Surrogate-model predictions

polar orthorhombic HfO2, -1 state of P(O) diffusing via V(O) by estimated HSE06 => kinetic barrier to long-range diffusion 3.01 eV
GaN [P63mc], O on interstitial sites [+2], wurtzite by ML-r2SCAN => kinetic barrier to long-range diffusion 1.95 eV
MoS2, Pt interstitial [+2], bulk 2H by ML-r2SCAN => energy barrier for diffusion (excluding formation) 1.26 eV
ZnS [F-43m], interstitial W carrying total charge +3, zinc-blende by ML-r2SCAN => rate-limiting migration barrier 1.3 eV
bixbyite Sc2O3, F atom at an interstitial site, q = -1 by ML-r2SCAN => diffusion barrier 1.72 eV
AlAs [F-43m], S on the As site paired with a As vacancy in charge state -1, zinc-blende by estimated r2SCAN => activation energy for migration 2.65 eV
Si2N2O, W on interstitial sites, q = +1, orthorhombic by surrogate HSE06 => diffusion barrier 0.79 eV
AlN [P63mc], mobile interstitial Ar carrying total charge 0, wurtzite by estimated HSE06 => migration barrier 1.02 eV